Values estimated by a neural network for real and hypothetical materials (not first-principles results):

Calculations on IrPb2 (space group I4/mcm) with ML-DFT (r2SCAN) yield a states at Fermi level of 0.49 per eV per atom.
With ML-r²SCAN, against HSE06's band edges, we obtain for a chlorine interstitial (Cl_i) in ZrSnO4 (space group Cmmm) a defect's deepest level, from the nearer band edge of 1.6 eV.